Machine-learning estimates, not calculations

crystal	method	remark	work of separation [J/m²]
TiGe2(010) [Fddd] grown on AlAsO4(0001) [P3121]	ML-predicted r²SCAN+rVV10	this method failed a lab check: work of separation	1.1
TiSi(001) [Pnma] grown on AlSb(110) [F-43m]	ML-predicted r²SCAN+rVV10	this method failed a lab check: work of separation	1.2
TiB(210) [Pnma] grown on CaSnO3(0001) [R-3]	ML-predicted r²SCAN+rVV10	this method failed a lab check: work of separation	0.9
ZnTe(110) [F-43m] grown on FeSe2(101) [Pnnm]	ML-predicted r²SCAN+rVV10	-	0.3
TbZn(100) [Pm-3m] grown on MoP2(010) [Cmc21]	ML-predicted r²SCAN+rVV10	-	3.2
BaTe3(001) [P-421m] grown on AlAs(100) [F-43m]	ML-predicted r²SCAN+rVV10	-	1.8
Si3Ge(110) [P-4m2] [diamond structure (100)] grown on MoS2(0001) [P63/mmc]	ML-predicted r²SCAN+rVV10	-	0.2
KAgO(110) [I4/mmm] grown on GdTaO4(001) [P2/c]	ML-predicted r²SCAN+rVV10	-	0.8
Tc(0001) [P63/mmc] grown on Nb3Au(110) [Pm-3n]	ML-predicted r²SCAN+rVV10	-	4.9
PtCoO2(11-20) [R-3m] grown on SrCl2(111) [Fm-3m]	ML-predicted r²SCAN+rVV10	this method failed a lab check: work of separation	0.6
Pmc21 AlInN2(110) [wurtzite (10-10)] on F-43m BP(111)B	ML-predicted r²SCAN+rVV10	-	3
CuAu(110) [P4/mmm] grown on PbSe(100) [Fm-3m]	ML-predicted r²SCAN+rVV10	this method failed a lab check: work of separation	1.2
I4/mcm Nb5Si3(110) on P42/mnm ZnF2(100)	ML-predicted r²SCAN+rVV10	this method failed a lab check: work of separation	1.9
Cu15Si4(110) [I-43d] grown on BaSe(100) [Fm-3m]	ML-predicted r²SCAN+rVV10	this method failed a lab check: work of separation	1.3
Pnma BaH2(001) on P4/nmm AgLaOS(001)	ML-predicted r²SCAN+rVV10	-	1.6
TiSe2(0001) [P-3m1] grown on CsF(100) [Fm-3m]	ML-predicted r²SCAN+rVV10	this method failed a lab check: work of separation	0.2